Estimates, from a fitted model

# ML-estimated bulk modulus K [GPa]; ML-estimated formation enthalpy [eV/atom]; ML-estimated thermal conductivity [W/(cm K)]; ML-estimated melting temperature T_m [K]
Cd₂GeH₂O₅ = 68 -1.47 0.0347 1120
Eu₃ClO₄ = 105 -3.31 0.0385 2035
MoB₄ [#194] = 251 -0.29 0.81 2459
La₀.₄Ce₀.₆Co₁.₈As₂ = 90 -0.82 0.089 1598
La4STe2N2 = 55 -1.96 0.0189 1797
Ni₀.₂Pd₀.₈ = 187 -0.03 0.78 1573
GdSiO3 = 139 -3.49 0.0394 2010
Gd₀.₂Ti₀.₈N = 245 -1.76 0.187 2721
Ni1.6Ru2.4 = 256 0.05 0.60 1780
Cs₃Tl₂I₉ = 10.2 -0.98 0.00297 669
Cu₄SnPd = 135 -0.17 0.465 1134
BaCuTe₂ = 41.2 -1.05 0.063 1267
Ta₃Br₁₀ = 17.7 -1.03 0.0125 801
TiZn₀.₃In₂.₇ = 82 -0.22 0.229 1165
BaPr2Al2O7 = 154 -3.60 0.0309 1991
CsNb₄Ru₂ = 78 -0.09 0.167 1727
WSbO₄ = 63 -1.88 0.0245 1167
TbCr₀.₅₉₂Mn₀.₁₄₈Bi₁.₉ = 65 -0.57 0.054 1288
Sc₂FeNi₅C₂ = 176 -0.41 0.093 1500
MnK₂C₄N₄ = 22.2 -0.23 0.0200 677
Ca0.09Na0.91Ru2As2 = 73 -0.44 0.089 1377
TmCoSb = 106 -0.74 0.0238 1701
PrFeAsO₀.₉₅I₀.₀₅ = 89 -1.88 0.0338 1794
SO [#225] = 10.1 -0.74 0.050 305